Estimates for ideal, clean interfaces

R-3m RbNdSe2(10-14) with an I4/mcm Zr2Ni(211) overlayer was studied in surrogate r²SCAN+rVV10 (remark: this method failed a lab check: work of separation), where its work of separation per unit area equals 1.48 J/m2. P-43m Cu3TaTe4(110) with a C2/m CuAl(001) overlayer was studied in surrogate r²SCAN+rVV10 (remark: this method failed a lab check: work of separation), where its work of separation per unit area equals 1.18 J/m2. Within surrogate r²SCAN+rVV10, R-3c Ga2O3(0001) with a R-3 ZnTiO3(0001) overlayer is found to have a work of separation per unit area of 2.58 J/m2. Within surrogate r²SCAN+rVV10, Pa-3 PdAs2(111) with a P4/mmm CuAu(001) overlayer is found to have a work of separation per unit area of 2.66 J/m2. I4/mmm WSi2(001) with a Pm-3n W(100) overlayer was studied in surrogate r²SCAN+rVV10, where its work of separation per unit area equals 5.09 J/m2. I41/amd Sn(101) with a P6/mmm FeSn(0001) overlayer was studied in surrogate r²SCAN+rVV10, where its work of separation per unit area equals 2.16 J/m2. Within surrogate r²SCAN+rVV10, P63/mmc Ti3Al(20-21) with a Pnma PdSi(011) overlayer is found to have a work of separation per unit area of 3.29 J/m2. Al(111) on N-ended Ta2N(−12−11) (ε-Fe2N structure) was studied in surrogate r²SCAN+rVV10 (remark: this method has passed no lab check, and failed one on pairs that react), where its interface separation energy equals 2.61 J/m2. Fm-3m TbAs(100) with a P63/mmc Ti3Al(0001) overlayer was studied in surrogate r²SCAN+rVV10, where its work of separation per unit area equals 2.37 J/m2. Within surrogate r²SCAN+rVV10, R32 Ni3Se2(11-20) with a Fm-3m Ni(110) overlayer is found to have a work of separation per unit area of 3.56 J/m2. Within surrogate r²SCAN+rVV10, KCl(110) with a CuAu(101) overlayer (remark: this method failed a lab check: a work of adhesion's change between two substrates) is found to have an interface separation energy of 0.49 J/m2. I4/mmm Gd2BiO2(103) with a P63/mmc Hf(10-10) overlayer was studied in surrogate r²SCAN+rVV10, where its work of separation per unit area equals 2.98 J/m2. I4/mmm NbGa3(001) on Pm-3m HoTl(110) was studied in surrogate r²SCAN+rVV10, where its work of separation per unit area equals 2.41 J/m2. P63/mmc Zn(0001) on Pm-3m LaCd(110) was studied in surrogate r²SCAN+rVV10, where its work of separation per unit area equals 1.86 J/m2. I4/mmm Na2HgO2(110) with a Pnma YFeO3(001) overlayer was studied in surrogate r²SCAN+rVV10, where its work of separation per unit area equals 1.09 J/m2. P63/mmc Co(10-10) with a Pm-3n W(111) overlayer was studied in surrogate r²SCAN+rVV10, where its work of separation per unit area equals 5.06 J/m2.